These calculated values have been blurred a little, so none is exact.

Method: approximate r2SCAN; property: E_seg (relative to bulk In0.5Ga0.5P); structure: Sn in place of Ga or In at the interface of In0.5Ga0.5P on GaAs(001) (0.78×10¹⁴ per cm²); value: -0.1 eV.
Next is interstitial F at the Ge/Si(001) interface (1.69×10¹⁴ per cm²), where approximate r2SCAN puts the segregation energy from bulk Si at -0.12 eV.
Method: approximate HSE06; property: segregation energy from bulk Si; structure: In in place of Ge or Si at the interface of Si0.5Ge0.5 on Si(111) (1.95×10¹⁴ per cm²) (remark: the alloy is an ordered stand-in); value: -0.26 eV.
With exchange and correlation described by approximate HSE06, the E_seg (relative to bulk Al0.25Ga0.75As) for interfacial As-site C in the Al0.25Ga0.75As/GaAs(001) heterostructure (1.56×10¹⁴ per cm²) is about 0.1 eV.
The approximate r2SCAN prediction for the E_seg (relative to bulk InP) of Te in place of As or P at the interface of In0.5Ga0.5As on InP(001) (0.72×10¹⁴ per cm²) is -0.03 eV.
Approximate r2SCAN E_seg (relative to bulk GaN) for As in place of N at the interface of AlN on GaN(0001) (2.85×10¹⁴ per cm²): -0.1 eV.
Using approximate r2SCAN, we find that the E_seg (relative to bulk GaAs) for O as an interstitial at the interface of GaAs on Ge(001) (0.78×10¹⁴ per cm²) (remark: a nearly equal site gives another shift) is about -0.50 eV.
Applied to the Si0.5Ge0.5/Si(111) heterostructure with an interfacial Ge or Si atom replaced by Sb (0.65×10¹⁴ per cm²) (remark: the alloy is an ordered stand-in), approximate r2SCAN gives the E_seg (relative to bulk Si0.5Ge0.5) as about -0.1 eV.
For the Si0.75Ge0.25/Si(001) heterostructure with an interfacial Ge or Si atom replaced by Bi (1.69×10¹⁴ per cm²) (remark: the alloy is an ordered stand-in), we find the approximate HSE06 segregation energy from bulk Si to be -0.03 eV.
